Estimates for ideal, clean interfaces

- L12 Ni3Si(111)/rhombohedral Tl2O(0001): ML-estimated r2SCAN+rVV10 (remark: this method failed a lab check: work of separation) work of separation per unit area 1.04 J m-2
- Pb(001) on WC-ended W2C(110) (ζ-Fe2N structure): ML-estimated r2SCAN+rVV10 (remark: this method has passed no lab check, and failed one on pairs that react) interface separation energy 1.8 J m-2
- C49 ZrSi2(010)/β-Mo2N(100): ML-estimated r2SCAN+rVV10 work of separation per unit area 3.35 J m-2
- bcc Ta(100)/hexagonal Ru(10-11): ML-estimated r2SCAN+rVV10 work of separation per unit area 5.37 J m-2
- orthorhombic ZrPtGe(001)/cubic SrPd2(100): ML-estimated r2SCAN+rVV10 work of separation per unit area 2.66 J m-2
- rhombohedral PtTe(0001)/rhombohedral CaSnF6(01-12): ML-estimated r2SCAN+rVV10 (remark: this method failed a lab check: work of separation) work of separation per unit area 0.16 J m-2
- Pnma HfSi(001) on P-6c2 BaTiSi3O9(0001): ML-estimated r2SCAN+rVV10 (remark: this method failed a lab check: work of separation) work of separation per unit area 1.66 J m-2
- tetragonal VNi3(101)/cubic SiGe(110): ML-estimated r2SCAN+rVV10 (remark: this method failed a lab check: work of separation) work of separation per unit area 4.5 J m-2
- I4/mmm MoSi2(001) on P21/c TaON(100): ML-estimated r2SCAN+rVV10 (remark: this method failed a lab check: work of separation) work of separation per unit area 1.99 J m-2
- trigonal MgI2(0001)/rhombohedral NdAlO3(10-11): ML-estimated r2SCAN+rVV10 work of separation per unit area 0.31 J m-2
- ScN(001) (rock salt structure) covered by Ag(001): ML-estimated r2SCAN+rVV10 (remark: this method failed its lab check) interface separation energy 1.04 J m-2
- Fm-3m YSb(100) on P6/mmm NbAu2(11-20): ML-estimated r2SCAN+rVV10 work of separation per unit area 2.09 J m-2
- Fd-3m ZrMo2(100) on P4/mmm FePt(101): ML-estimated r2SCAN+rVV10 work of separation per unit area 3.81 J m-2
- kagome CoSn(10-10)/orthorhombic Bi2GeO5(110): ML-estimated r2SCAN+rVV10 (remark: this method failed a lab check: work of separation) work of separation per unit area 1.43 J m-2
- orthorhombic Ru5Si3(010)/cubic ScSe(100): ML-estimated r2SCAN+rVV10 work of separation per unit area 2.68 J m-2
- V-terminated SrVO3(001) (cubic perovskite structure) covered by Ce(111): ML-estimated r2SCAN+rVV10 (remark: this method has passed no lab check, and failed one on pairs that react) interface separation energy 3.01 J m-2
- orthorhombic YGe3(010)/cubic GaP(100): ML-estimated r2SCAN+rVV10 (remark: this method failed a lab check: work of separation) work of separation per unit area 2.54 J m-2
- monoclinic Nb2Se3(10-1)/cubic BAs(110): ML-estimated r2SCAN+rVV10 (remark: this method failed a lab check: work of separation) work of separation per unit area 0.71 J m-2
- R-3m KYS2(10-14) on Fm-3m NaBr(110): ML-estimated r2SCAN+rVV10 work of separation per unit area 0.43 J m-2
- NbC(001) (rock salt structure) covered by Ni(111): ML-estimated r2SCAN+rVV10 (remark: this method has passed no lab check, and failed one on pairs that react) interface separation energy 3.14 J m-2
- hexagonal PbI2(0001)/rhombohedral NaLuS2(0001): ML-estimated r2SCAN+rVV10 work of separation per unit area 0.26 J m-2
- cubic Rb2SnCl6(100)/cubic CsBr(110): ML-estimated r2SCAN+rVV10 work of separation per unit area 0.19 J m-2
- cubic NiAl(110)/orthorhombic RuGa2(001): ML-estimated r2SCAN+rVV10 (remark: this method failed a lab check: work of separation) work of separation per unit area 3.39 J m-2
- Pnma Cr3C2(001) on I-42m Cu2CdSiTe4(001): ML-estimated r2SCAN+rVV10 (remark: this method failed a lab check: work of separation) work of separation per unit area 2.06 J m-2